All results below come from a machine-learned surrogate that estimates what the named method would give; none is a calculation or measurement. Some random noise has been added.

The dopant segregation energy for the S_i defect at the interface of Ge(111) with an overlayer of Ru (hcp) (remark: an idealized interface), according to ML-predicted r2SCAN, is -1.97 eV.
Evaluating the minimum segregation energy (interface minus semiconductor interior, at the most favourable site) for Be substituting for Si placed at the Ni3Sb (relaxed from COD 1537947)-on-Si(111) interface (remark: an idealized interface) with ML-predicted r2SCAN gives about -1.4 eV.
We report the ML-predicted r2SCAN minimum segregation energy (interface minus semiconductor interior, at the most favourable site) for the Be-on-Si substitution at the Si(001) face beneath a layer of TiCu (remark: an idealized interface) as about -2.01 eV.
For reference, the ML-predicted r2SCAN dopant segregation energy (best interface site relative to the semiconductor interior, negative if the interface is preferred) for the Hf5Si3/SiGe(110) interface with an interstitial Zn atom (remark: an idealized interface) is -1.6 eV.
Property: segregation energy (dopant energy at the best interface site minus that inside the semiconductor); system: one F atom in an interstitial position at the interface between BaSi (relaxed from COD 2311051) and Ge(111) (remark: an idealized interface); ML-predicted r2SCAN value: -3.72 eV.
The ML-predicted r2SCAN prediction for the segregation energy (dopant energy at the best interface site minus that inside the semiconductor) of a single Cl interstitial at the interface between Ti2Cu3 and Ge(001) (remark: an idealized interface) is -3.41 eV.
With ML-predicted r2SCAN, the interface segregation energy for B substituting for Ge at the TiSi2/Ge(001) interface (remark: an idealized interface) is -0.8 eV.
Estimated segregation energy (minimum dopant energy over interface sites minus its energy within the semiconductor) for an interface between W5Si3 (W5Si3 type) and Si(111) containing an extra O atom between lattice sites (remark: an idealized interface) (ML-predicted r2SCAN): about -0.5 eV.
